ML estimates for real and hypothetical materials:

[ML-r²SCAN+rVV10 with HSE06 band edges] titanium nitride (001) on hafnium oxide (110) (polar orthorhombic hafnia type): Ec − EF at the interface = 2.0 eV
[ML-r²SCAN+rVV10 with HSE06 band edges] tungsten(110) on rock salt-type sodium chloride (110): Ec − EF at the interface = 2.1 eV
[ML-r²SCAN+rVV10 with HSE06 band edges] yttrium(0001) on orthorhombic perovskite-type strontium hafnate (001): Ec − EF at the interface = 0.9 eV
[ML-r²SCAN+rVV10 with HSE06 band edges] vanadium(110) on berlinite-type gallium phosphate (01−12): Ec − EF at the interface = 2.3 eV
[ML-r²SCAN+rVV10 with HSE06 band edges] potassium(110) on B-type pentoxide-type tantalum pentoxide (110): Ec − EF at the interface = 0.6 eV
[ML-r²SCAN+rVV10 with HSE06 band edges] sodium(110) on X2 oxyorthosilicate-type yttrium orthosilicate (001): Ec − EF at the interface = 1.9 eV
[ML-r²SCAN+rVV10 with HSE06 band edges] nickel monoaluminide (110) on sinoite-type disilicon dinitride oxide (010): Ec − EF at the interface = 4.1 eV
[ML-r²SCAN+rVV10 with HSE06 band edges] CuZn(110) on La-ended X1 oxyorthosilicate-type lanthanum oxyorthosilicate (010): Ec − EF at the interface = 2.5 eV
[ML-r²SCAN+rVV10 with HSE06 band edges] zirconium(0001) on silicon carbide (11−20) (4H type): Ec − EF at the interface = 1.4 eV
[ML-r²SCAN+rVV10 with HSE06 band edges] Mo(110) on InTaO4(010) (wolframite structure): Ec − EF at the interface = 1.2 eV
[ML-r²SCAN+rVV10 with HSE06 band edges] scandium trialuminide (111) on BaO-ended cubic perovskite-type barium zirconate (001): Ec − EF at the interface = 0.9 eV
[ML-r²SCAN+rVV10 with HSE06 band edges] tungsten(110) on orthorhombic perovskite-type lanthanum gallate (120): Ec − EF at the interface = 2.0 eV
[ML-r²SCAN+rVV10 with HSE06 band edges] yttrium(0001) on zircon-type hafnium silicate (101): Ec − EF at the interface = 2.3 eV
[ML-r²SCAN+rVV10 with HSE06 band edges] CuPd(110) on ZrO2-ended cubic perovskite-type barium zirconate (001): Ec − EF at the interface = 2.1 eV
[ML-r²SCAN+rVV10 with HSE06 band edges] cadmium(0001) on orthorhombic perovskite-type lanthanum indate (100): Ec − EF at the interface = 1.3 eV
[ML-r²SCAN+rVV10 with HSE06 band edges] Au(111) on Ta2O5(111) (B-type pentoxide structure): Ec − EF at the interface = 1.6 eV